crystal; space group; system; theory; remark; result
SiTeO5; P2_1/c; -; ML-r²SCAN+rVV10; -; average electron effective mass 0.57 m0
C11H7IFP3O; P-1; -; ML-r²SCAN+rVV10; -; average electron effective mass 4.8 m0
crystalline TiW on amorphous Al2O3; -; -; ML-DFT (r2SCAN); "a learned potential made the glass; this method failed a lab check"; effective work function (EWF) 4.06 eV
cubic Cu(111)/monoclinic NdPO4(010) interface; -; -; ML-r²SCAN+rVV10 with HSE06 band edges; "this method failed a lab check; 4f levels left out"; ΦBn 3.40 eV
InHgAsS; R3m; La on the Hg site (LaHg); ML-r²SCAN+rVV10 with HSE06 band edges; further charges may be stable; ε(0/+1) − Ev 0.35 eV
C17H17FIN3O; Cc; -; ML-r²SCAN+rVV10; -; effective hole mass 11.7 m0
Ba0.5Pb0.5HfO3–BaHf0.75Ge0.25O3 heterointerface on a (001) Sr0.5Pb0.5Hf0.75Sn0.25O3 substrate; -; -; an ML model of a dielectric-dependent hybrid + spin-orbit coupling; this method failed a lab check; VBO (Ba0.5Pb0.5HfO3 − BaHf0.75Ge0.25O3) 0.76 eV
Mn2ScSiC(110) slab; Cmcm; -; ML-DFT (r2SCAN); -; WF 3.33 eV
Mg5AlIn3O5; I4/mmm; -; ML-DFT (r2SCAN); -; incompressibility 83 GPa
BiRh3Te(210) slab; Pmc2_1; -; ML-RPBE; -; nitrogen adsorption energy calculated with the RPBE functional 0.89 eV
cubic LaBi(100)/orthorhombic BaMgF4(010) interface; -; -; ML-r²SCAN+rVV10 with HSE06 band edges; this method failed a lab check; ΦBn 2.13 eV
amorphous As44Ge19Se37; -; -; ML-r²SCAN+rVV10; a learned potential made the glass; formation energy per atom -0.03 eV atom⁻¹